Rb5AuCl4 (space group I4/mmm)
functional: ML-r2SCAN+rVV10
average electron effective mass: 0.59 m0

SrZrGeO5 (space group C2/c, no. 15)
functional: ML-r2SCAN+rVV10
average electron effective mass: 0.54 m0

Ca2TiO4 (space group P2_1/c, no. 14)
functional: ML-DFT (r2SCAN)
average electron effective mass: 3.3 m0

C20H20CoN2O8 (space group P-1, no. 2)
functional: ML-r2SCAN+rVV10
average electron effective mass: 6.5 m0

Cu3VTeS3 (space group R3m, no. 160)
functional: ML-r2SCAN+rVV10
average electron effective mass: 2.32 m0

RbLiZrTe3 (space group P2_1/m, no. 11)
functional: ML-r2SCAN+rVV10
average electron effective mass: 0.79 m0

AcUCr3Cu2O10 (space group P31c)
functional: ML-r2SCAN+U
average electron effective mass: 9.8 m0

CaAlNbO5 (space group C2/c, no. 15)
functional: ML-DFT (r2SCAN)
average electron effective mass: 1.46 m0

C10H17BN4O5 (space group P2_1, no. 4)
functional: ML-r2SCAN+rVV10
average electron effective mass: 9.2 m0

NaTaCO5 (space group C2/c)
functional: ML-DFT (r2SCAN)
average electron effective mass: 1.16 m0

CsCaYI6 (space group P312, no. 149)
functional: ML-r2SCAN+rVV10
average electron effective mass: 3.3 m0

Ge11H19N3O3 (space group P1, no. 1)
functional: ML-r2SCAN+rVV10
average electron effective mass: 1.39 m0

In3LuO6 (space group Ia-3, no. 206)
functional: ML-r2SCAN, without spin-orbit coupling, over all directions
average electron effective mass: 0.273 m0

Ga2SbAsSe2 (space group Pbam)
functional: ML-DFT (r2SCAN)
average electron effective mass: 0.258 m0

Ba3Sr2La10Te3Se2O35 (space group P2_1/c, no. 14)
functional: ML-DFT (r2SCAN)
average electron effective mass: 1.85 m0

B10H15N3OSe (space group P-1, no. 2)
functional: ML-r2SCAN+rVV10
average electron effective mass: 5.5 m0